1. BaSi$_6$SbPtAu$_4$ (I-4, no. 82): ML-DFT-r2SCAN reflectance (dip in reflectance) 45.4 %
2. SrZnSn$_2$ (P2$_1$/m, no. 11): ML-DFT-r2SCAN reflectance (dip in reflectance) 48.9 %
3. MgCdSb (P-62m, no. 189): ML-DFT-r2SCAN reflectance (dip in reflectance) 52.0 %
4. Zn$_3$Cr$_3$Ni$_2$PtRh$_3$ (P-4m2, no. 115): ML-DFT-r2SCAN reflectance (dip in reflectance) 53.6 %
5. Zr$_4$ZnIr (I422, no. 97): ML-DFT-r2SCAN reflectance (dip in reflectance) 50.4 %
6. FePtZn$_2$ (P4mm, no. 99): ML-DFT-r2SCAN reflectance (dip in reflectance) 49.6 %
7. PtAuBi2 (P-3m1): ML-r2SCAN+rVV10 reflectance (dip in reflectance) 59.4 %
8. La3ZrN4 (Cmmm): ML-DFT-r2SCAN reflectance (dip in reflectance) 13.1 %
9. LaCu$_2$P$_2$ (I4/mmm, no. 139): ML-DFT-r2SCAN reflectance (dip in reflectance) 40.4 %
10. Y$_2$MgSnN (P4/mmm, no. 123): ML-DFT-r2SCAN reflectance (dip in reflectance) 35.5 %
11. V$_6$AlP$_2$ (P-62m, no. 189): ML-DFT-r2SCAN reflectance (dip in reflectance) 50.9 %
12. SrNi$_3$Al$_2$ (P6/mmm, no. 191): ML-DFT-r2SCAN reflectance (dip in reflectance) 34.1 %
13. Y$_4$PaTiRu$_3$ (P3m1, no. 156): ML-DFT-r2SCAN reflectance (dip in reflectance) 49.8 %
14. YIr$_5$P (P4/mmm, no. 123): ML-DFT-r2SCAN reflectance (dip in reflectance) 47.2 %
15. Y$_5$CuAgBi (Fmmm, no. 69): ML-DFT-r2SCAN reflectance (dip in reflectance) 37.9 %
16. Sr$_5$AgAu$_4$ (P4/mmm, no. 123): ML-DFT-r2SCAN reflectance (dip in reflectance) 28.2 %
17. Sr$_2$IrCu (P4/mmm, no. 123): ML-DFT-r2SCAN reflectance (dip in reflectance) 44.7 %
18. CaTi$_4$C$_6$ (Cmcm, no. 63): ML-DFT-r2SCAN reflectance (dip in reflectance) 38.1 %
19. FeSn$_4$Pt$_3$ (Amm2, no. 38): ML-DFT-r2SCAN reflectance (dip in reflectance) 53.1 %
20. ScCu$_2$Pd (P4/mmm, no. 123): ML-DFT-r2SCAN reflectance (dip in reflectance) 46.0 %
21. Y8Mg4IrRu3 (Amm2): ML-DFT-r2SCAN reflectance (dip in reflectance) 50.3 %
22. MnAlCo$_2$Ni$_{15}$Pt$_{21}$ (P3, no. 143): ML-DFT-r2SCAN reflectance (dip in reflectance) 60.3 %
23. Th$_2$TaPd$_9$ (P4/mmm, no. 123): ML-DFT-r2SCAN reflectance (dip in reflectance) 49.7 %
24. Ti$_4$MgPN$_2$ (P-6m2, no. 187): ML-DFT-r2SCAN reflectance (dip in reflectance) 46.9 %
25. Ni2PdN (Cmcm): ML-DFT-r2SCAN reflectance (dip in reflectance) 46.5 %
26. V$_5$Cr$_4$Co (P4/mmm, no. 123): ML-DFT-r2SCAN reflectance (dip in reflectance) 51.8 %
27. LaZn2Ga2 (Cmcm): ML-DFT-r2SCAN reflectance (dip in reflectance) 56.1 %
28. La$_3$Sc$_3$Sb$_2$P (Amm2, no. 38): ML-DFT-r2SCAN reflectance (dip in reflectance) 34.8 %
29. NiGa2 (P6/mmm): ML-DFT-r2SCAN reflectance (dip in reflectance) 45.2 %
30. UGeSb$_3$Te$_2$Se$_2$ (Cmce, no. 64): ML-DFT-r2SCAN reflectance (dip in reflectance) 44.2 %
31. ZnMn$_2$ (P6/mmm, no. 191): ML-DFT-r2SCAN reflectance (dip in reflectance) 44.3 %
32. SrCuZnAl (R3m): ML-DFT-r2SCAN reflectance (dip in reflectance) 35.4 %